These calculated values have been blurred a little, so none is exact.

For a hafnium disulfide/molybdenum disulfide van der Waals heterostructure, we find the approximate r2SCAN+rVV10 with HSE06 band edges barrier height for electrons going from MoS2 to HfS2 to be -0.8 eV.
When substitutional Ga on Si site 1 (1 Ge and 3 Si neighbors) in layer 1 of the a-Ti0.33(Si,Ge)0.67/Si0.5Ge0.5 interface (sample 3) is treated with approximate r2SCAN (VASP, relaxed, force limit: 0.01), the impurity segregation energy from the bulk is about -0.2 eV.
For the dopant energy at the interface relative to that in bulk In0.25Ga0.75N for Cl as an interstitial at the interface of In0.25Ga0.75N on GaN(0001) (2.85×10¹⁴ per cm²), the approximate r²SCAN value is -0.4 eV.
Approximate r²SCAN | Ag migration by the vacancy mechanism in Ta (Im-3m, bcc, on Ta's site, paired with a vacancy of Ta) | energy of vacancy formation | 3.25 eV
As for the AlGaN2(0001)–niobium interface (remark: this method failed its lab check), the n-type barrier height with approximate r2SCAN with HSE06 band edges comes out at 1.7 eV.
Q: What is the approximate r2SCAN (VASP, unrelaxed, k points: 4) impurity segregation energy from the bulk for Ga_Si at the a-Ti0.50Si0.50/Si contact (sample 14, plane 2, site 3, neighbours: 2 Ti, 4 Si)? A: -1.5 eV.
System: Sn hopping between interstitial positions in MgO (Fm-3m, rock-salt, q=+4); functional: approximate HSE; migration barrier in all three dimensions: about 3.02 eV.
In this work, the pairing energy (E_F at the VBM, > 0 is attractive) for the Si–F complex (Si_{C}–F_{i}) in 4H-SiC at the approximate HSE level is about 2.4 eV.
The table lists the approximate HSE pairing energy (neutral defects, > 0 is attractive) for Al on Ga's site next to Fe on Ga's site in beta-Ga2O3 (C2/m) as 0.37 eV.
The approximate r2SCAN+rVV10 with HSE06 band edges prediction for the barrier height for holes going from Ba2HfS4 to KPrS2 of the Ba2HfS4(001) [I4/mmm]/KPrS2(0001) [R-3m] heterojunction (remark: 4f levels left out) is -1.5 eV.
In the approximate r2SCAN+rVV10 with HSE06 band edges description of a gallium telluride/HfSSe van der Waals heterostructure (remark: this method failed a lab check: barrier for holes), the barrier height for holes going from HfSSe to GaTe is about -0.72 eV.
Method: approximate r²SCAN; property: impurity energy on the Ga sublattice in the first atomic plane of GaN, referenced to the principal interfacial site; structure: Al- or Ga-site In at the AlN-on-GaN(0001) interface (areal density 2.85 × 10¹⁴ cm⁻²); value: 0.17 eV.
Within the approximate HSE approximation, the metastable E_c − ε(3+/2+) for the S–Sn complex (SO–SnGa) in β-Ga2O3 (C2/m) takes the value 2.6 eV.
Entry for the Ga–Y complex (GaHf–YHf) in HfZrO4 (Pc, ordered alloy) (remark: some electrons of Ga_Hf–Y_Hf(-4) may be the host's own; the host may rearrange around Ga_Hf–Y_Hf(-4)): approximate HSE metastable E_c − ε(3−/4−) = 0.38 eV.
Within the approximate PBE0 approximation, the ε(2−/3−) − E_v for the W–vacancy complex (WHf–VHf) in monoclinic HfO2 (P2_1/c) (remark: W_Hf–v_Hf can rearrange into a lower defect) takes the value 4.6 eV.
Within approximate r2SCAN+rVV10 with HSE06 band edges, the barrier height for electrons going from PbZrO3 to InGaAs2 for the InGaAs2(001) [P-4m2] [zincblende (100)]/lead zirconate (001) [Pbam] heterojunction comes to -1.43 eV.
According to approximate PBE0, the E_c − ε(2+/0) for the Ga–H complex (Ga_{Zn}–H_{i}) in InGaZnO4 (P2/m, ordered alloy) (remark: at or just beyond a band edge in HSE06) equals about 0.04 eV.
